| formula | space group | case | functional | remark | result |
|---|---|---|---|---|---|
| KSmTe2S6 | P2_1 | at T = 300 K | ML-r²SCAN | - | frequency below which heat is carried (90%) 76 cm-1 |
| YMn2AlC | Cmcm | - | ML-r²SCAN | - | sunlight absorbed by an opaque piece 47.9 % |
| Rb3CaZn2F9 | P-3m1 | - | ML-r²SCAN | - | electron mass (along c) 0.53 m_e |
| KNa2NbSe4 | I-42m | - | ML-HSE | - | predicted least direct gap 2.47 eV |
| CaCr6O16 | P2/m | - | ML-r²SCAN+U and HSE06 | - | highest polar longitudinal frequency 1095 cm-1 |
| Mg6MnO8 | Fm-3m | - | ML-r²SCAN+U | - | log moment slope with log volume 0.23 |
| Ni(111) on Ta2O5(111) (B-type pentoxide structure) | - | - | ML-r²SCAN+rVV10 | this method failed a lab check | contact angle 119 degrees |
| SnSb4Se7 | C222 | - | ML-r²SCAN + spin-orbit coupling | - | valence spin splitting 61.04 meV |
| BaHgV2O7 | P21 | - | ML-r²SCAN | - | electron Frohlich coupling 7.0 |
| Pd4Au4In | I4/mmm | - | ML-r²SCAN | - | Debye temperature 216 K |
| ZnInCrS4 | Imma | - | ML-r²SCAN shifted to the HSE06 gap | - | onset of direct absorption at 1 per μm 2.75 eV |
| Y6GeAs2S3 | C2/m | - | ML-r²SCAN | - | hydrostatic bulk modulus 85 GPa |
| Fm-3m Xe (111)/P-3m1 CaMg2Sb2 (0001) | - | - | ML-r²SCAN+rVV10 | - | shortest distance across 3.62 Å |
| LiLuS2 | R-3m | - | ML-r²SCAN+rVV10 and r²SCAN | - | mean longitudinal polar phonon 43.1 meV |
| Na3YbTm2C6O12 | R3m | - | ML-r²SCAN | 4f levels left out | predicted gap slope with log volume -0.55 eV |
| CaLa2Ag | Cmcm | - | ML-r²SCAN | - | reflectance (550 nm) 64.5 % |